Machine-learning estimates, not calculations

| Formula | System | Method | Migration barrier [eV] |
|---|---|---|---|
| 4H-SiC | manganese–vacancy pair moving on the silicon sublattice, q = +2 | surrogate DFT (r2SCAN) | 5.2 |